ML-HSE06 predicts that H_O in titanium dioxide (space group Pbca, orthorhombic) (remark: further charges may be stable) has a transition level above valence band (+1/0) of 3.78 eV.